Neural-network predictions for known or invented materials (not first-principles results):

the ML TiS3/Al(111) interface was studied in ML-r2SCAN+rVV10 with HSE06 band edges (remark: this method failed a lab check), where its electron barrier equals 0.16 eV.

Within ML-DFT (r2SCAN), Bi4Nb10MoTcO36 in P-1 is found to have a shear modulus of 63 GPa.

Cs3KCl4 in P42/n was studied in ML-r2SCAN+rVV10, where its hole mass equals 4.9 m_e.

the KNbO3/K0.5Na0.5Ta0.75Nb0.25O3 interface, (001) orientation, at the in-plane lattice constant of La0.5Bi0.5Al0.75Sc0.25O3 was studied in an ML model of a dielectric-dependent hybrid + SOC (remark: this method failed a lab check), where its hole barrier from the first layer into the second equals 0.16 eV.

Mg4Sc7Au in Fm-3m was studied in ML-DFT (r2SCAN), where its bulk modulus equals 55 GPa.

In6B in Pmmn was studied in ML-DFT (LDA), where its predicted band gap equals 0.00 eV.

the interface between GdB6 and InAlP2(110) was studied in ML-DFT (r2SCAN), where its interface energy equals 0.87 J/m².

Within ML-r2SCAN+rVV10, Sr2CIr in Amm2 is found to have a formation energy of -0.22 eV per atom.

Within ML-HSE06 + SOC, the In0.4375Al0.5625As0.8125P0.1875/InP0.5625Sb0.4375 interface, (001) orientation, at the in-plane lattice constant of InP (remark: this method failed a lab check) is found to have a hole barrier from the first layer into the second of -0.76 eV.

Within ML-DFT (LDA), the (010) surface of LiZnVO4 in Cmcm is found to have a surface energy of 0.76 J/m².

a Mg3CrN3(001) slab in Cmcm (from the bulk band edges) was studied in ML-DFT (r2SCAN), where its ionization energy equals 3.77 eV.

Within ML-r2SCAN with HSE06's shift, amorphous Ta59W23Ge18 oxide (remark: a learned potential made the glass; this method failed a lab check) is found to have a predicted Tauc gap of 4.31 eV.

La7Ti4OsO21 in P3c1 was studied in ML-r2SCAN+U (remark: without LO-TO splitting), where its highest zone-center phonon equals 795 cm⁻¹.

Within ML-hybrid DFT (HSE06), Y2ZnSe4 in C2/m is found to have a predicted band gap of 2.30 eV.

Within ML-r2SCAN+rVV10, P63/mmc Ru(10-11) grown on P4/mmm TiAlN2(001) [rock salt (100)] (remark: this method failed a lab check) is found to have a work of separation of 3.96 J/m².

Within ML-DFT (r2SCAN), Y2Sc2S3O3 in C2/m is found to have a formation energy of -3.12 eV per atom.